{"compound": "Ca6S2Se3Te", "space_group": "C2/m", "system": "absolute temperature 300 K", "method": "ML-r2SCAN+rVV10", "isotopically pure lattice thermal conductivity [W/mK]": 6.5}
{"compound": "AuKO", "space_group": "I4/mmm", "method": "ML-r2SCAN+rVV10", "remark": "without LO-TO splitting", "highest-frequency Γ mode without LO–TO splitting [1/cm]": 544}
{"compound": "BeCa4Cd3Hf8O24", "space_group": "C2/m", "system": "(010) facet", "method": "ML-DFT-r2SCAN", "surface energy [J m-2]": 1.24}
{"compound": "MgS5Sr4", "space_group": "I4/m", "method": "ML-DFT-r2SCAN", "hole effective mass mp* [m0]": 1.09}
{"compound": "a-Ti0.7Si0.3O1.22N0.52/1L-WS2", "method": "ML-r2SCAN with hybrid band edges", "remark": "a learned potential made the glass; this method failed a lab check", "conduction band discontinuity (barrier for electrons) [eV]": 0.24}
{"compound": "a-IGTO (Ga:Sn:In = 46:43:11)", "method": "ML-r2SCAN+rVV10", "remark": "a learned potential made the glass", "elastic modulus [GPa]": 127}
{"compound": "Al4B3Ga9N16", "space_group": "P-1", "system": "Ga-site Ce", "method": "ML-r2SCAN with HSE06 band edges", "remark": "further charges may be stable", "(+/0) CTL above the VBM [eV]": 2.57}
{"compound": "Dy5Mg24", "space_group": "I-43m", "system": "neutral vacancy on the Dy sublattice, Dy-rich growth conditions", "method": "ML-DFT-r2SCAN", "formation enthalpy [eV]": 1.94}
{"compound": "Mn2O4Zr", "space_group": "P4122", "system": "absolute temperature 300 K", "method": "ML-DFT-r2SCAN", "isotopically pure lattice thermal conductivity [W/mK]": 6.1}
{"compound": "Mg5O4Te", "space_group": "I-4m2", "method": "ML-r2SCANh", "optical dielectric constant": 3.73}
{"compound": "AgCd2O8PSb", "space_group": "C2221", "method": "ML-DFT-r2SCAN", "heat of formation [eV atom⁻¹]": -1.51}
{"compound": "Mg6ScGa5PdRh", "space_group": "Pmma", "system": "(012) surface", "method": "ML-DFT-r2SCAN", "WF [eV]": 3.81}
{"compound": "K2B12H12", "space_group": "Fm-3", "method": "ML-DFT-HSE06", "optical dielectric constant": 2.47}
{"compound": "LiMnTiO4", "space_group": "P4322", "method": "ML-r2SCAN, with HSE06's ε∞", "static dielectric constant ε0": 20.3}
{"compound": "SrSnO3/NaSb0.75Ta0.25O3 heterojunction, strained to NdGaO3 (001)", "method": "an ML model of a dielectric-dependent hybrid+SOC", "remark": "this method failed a lab check", "conduction band lineup (NaTa0.25Sb0.75O3 measured from SrSnO3) [eV]": -0.45}
{"compound": "InIrNa2", "space_group": "F-43m", "method": "ML-DFT-r2SCAN", "estimated E_gap [eV]": 0.00}
{"compound": "amorphous Si96Ba4 oxynitride with 39% N", "method": "ML-r2SCAN+rVV10", "remark": "a learned potential made the glass", "ρ [g/cm3]": 2.76}
{"compound": "CN5Re2Zr6", "space_group": "P21", "method": "ML-DFT-r2SCAN", "estimated E_gap [eV]": 0.00}
{"compound": "AlCu3Ni6", "space_group": "Pmc21", "system": "(010) facet", "method": "ML-RPBE", "RPBE-calculated hydrogen adsorption energy ΔE_H* [eV]": -0.46}
{"compound": "YZr2Sc3O10", "space_group": "P1", "method": "ML-r2SCAN and r2SCAN+rVV10", "optical dielectric constant": 4.39}
{"compound": "Na2LiCu(CO3)(PO4)", "space_group": "P21/m", "method": "ML-DFT-HSE06", "estimated E_gap [eV]": 4.00}
{"compound": "Fm-3m HfO2(111)/C2/m MnPS3(001) heterojunction", "method": "ML-r2SCAN+rVV10 with HSE06 band edges", "valence band lineup (HfO2 measured from MnPS3) [eV]": -0.81}
{"compound": "ZrRuSi on Cd2SeTe(001)", "method": "ML-DFT-r2SCAN", "γ_int [J m-2]": 0.37}
{"compound": "Ge2HgS2", "space_group": "Pmn21", "method": "ML-r2SCAN+rVV10", "heat of formation [eV atom⁻¹]": -0.18}